Machine-learning estimates, not calculations

ML-estimated HSE06 gives Sr on Hf's site next to Te on O's site in HfO2 [Pca21] a binding energy of the complex (positive means attraction) for Sr(Hf)[0] + Te(O)[+4] -> (Sr(Hf)-Te(O))[+4] of 3.19 eV. estimated HSE06 gives Be on Si's site next to interstitial H in 3C-SiC [F-43m] a binding energy of the complex (positive means attraction) for neutral pair from neutral constituents of 3.87 eV.